{"compound": "Mg2Si (111)/LuNiSb (110)", "method": "ML-r2SCAN+rVV10 with HSE06 band edges", "valence offset (film less substrate) [eV]": -0.47}
{"compound": "YPd3 (100) on Sb2Se3 (101)", "method": "ML-r2SCAN+rVV10", "remark": "this method failed a lab check", "work of separation [J/m²]": 1.99}
{"compound": "SrTm2S4", "space_group": "Pnma, orthorhombic", "method": "ML-HSE06 hybrid DFT", "electronic permittivity": 5.27}
{"compound": "HfMo2O8", "space_group": "P-31c, trigonal", "system": "interstitial H atom", "method": "ML-HSE06 hybrid DFT", "remark": "further charges may be stable", "transition level above valence band (+1/0) [eV]": 3.78}